Approximate values: calculated results with some random noise added.

The entry for the GaS/ZrNCl vdW heterojunction records the approximate r2SCAN+rVV10 with HSE06 band edges conduction-band edge of GaS above that of ZrNCl as 0.95 eV.
We report the approximate r2SCAN+rVV10 with HSE06 band edges conduction-band edge of WSTe above that of Mo0.5W0.5Se2 for the WSTe/Mo0.5W0.5Se2 vdW heterojunction as 0.40 eV.
Approximate r2SCAN+rVV10 with HSE06 band edges predicts the conduction-band edge of WSi2N4 above that of BiI3 for the WSi2N4/BiI3 vdW heterojunction to be about 1.43 eV.
Turning to MoSSe on MoSe2, the approximate r2SCAN+rVV10 with HSE06 band edges conduction-band edge of MoSSe above that of MoSe2 amounts to 0.43 eV.
In approximate r2SCAN+rVV10 with HSE06 band edges, the conduction-band edge of SiH above that of antimonene associated with the SiH/antimonene vdW heterojunction is 0.84 eV.
The approximate r2SCAN+rVV10 with HSE06 band edges number for the conduction-band edge of HfS2 above that of Mo0.75W0.25Se2 of HfS2 on Mo0.75W0.25Se2 is about -1.08 eV.
Applied to WTeS on PtSeS, approximate r2SCAN+rVV10 with HSE06 band edges gives the conduction-band edge of WTeS above that of PtSeS as about 0.3 eV.
Density functional theory with approximate r2SCAN+rVV10 with HSE06 band edges puts the conduction-band edge of PtTeSe above that of ZrSe2 for the PtTeSe/ZrSe2 vdW heterojunction at 0.1 eV.
Applied to the In2Se3-oct/GeSe vdW heterojunction (remark: unreliable, as it has next to no gap), approximate r2SCAN+rVV10 with HSE06 band edges gives the conduction-band edge of In2Se3-oct above that of GeSe as -1.5 eV.
Within approximate r2SCAN+rVV10 with HSE06 band edges, the conduction-band edge of WSe2 above that of PbI2 for the WSe2/PbI2 vdW heterojunction comes to about 0.53 eV.
The approximate r2SCAN+rVV10 with HSE06 band edges prediction for the conduction-band edge of PtSSe above that of ZrSeS of the PtSSe/ZrSeS vdW heterojunction is 0.7 eV.
The approximate r2SCAN+rVV10 with HSE06 band edges functional places the conduction-band edge of BN above that of MoTe2 for BN on MoTe2 at about 2.59 eV.
Result for the MgCl2/MoS2 vdW heterojunction, approximate r2SCAN+rVV10 with HSE06 band edges level, conduction-band edge of MgCl2 above that of MoS2: 2.4 eV.
If you need the conduction-band edge of PtO2 above that of SnSe2 for PtO2 on SnSe2, approximate r2SCAN+rVV10 with HSE06 band edges gives about 0.5 eV.
Next is the WS2/SnSe vdW heterojunction, where approximate r2SCAN+rVV10 with HSE06 band edges puts the conduction-band edge of WS2 above that of SnSe at 0.05 eV.
For the MoTeS/Mo0.75W0.25Te2 vdW heterojunction, the conduction-band edge of MoTeS above that of Mo0.75W0.25Te2 at the approximate r2SCAN+rVV10 with HSE06 band edges level of theory is -0.90 eV.
